Q: What does ML-r2SCAN+rVV10 give for NaInSi in P4/nmm?
A: The net magnetic moment is 0.00 μB per atom.

Q: What does ML-DFT (r2SCAN) give for arsenic in P63/mmc?
A: The lowest plasmon is 17 eV.

Task: estimate the ML-r2SCAN+U result for manganous carbonate(111) surface in P2/c (from the bulk band edges).
Answer: electron affinity 2.0 eV

Task: estimate the ML-DFT (r2SCAN) result for Sc4In16Ga6NiBi6 in I4/mcm.
Answer: Poisson ratio 0.32

Q: What does ML-hybrid DFT (HSE06) give for a substitutional iron impurity at the magnesium site (FeMg) in Cs4Mg3H10 in Cmce (remark: further charges may be stable)?
A: The transition level below conduction band (+1/0) is 1.9 eV.

Task: estimate the ML-DFT (r2SCAN) result for Y4Zn3Sn in P4/mmm.
Answer: interband ε2 (2 eV) 21

Task: estimate the ML-DFT (r2SCAN) result for SrMgGe4 in Immm.
Answer: transverse sound speed 2.4 km/s

Task: estimate the ML-r2SCAN+U result for Cs3U2Ge2O11 in I-4m2 (evaluated at temperature T = 300 K).
Answer: lattice thermal conductivity 1.5 W/(m K)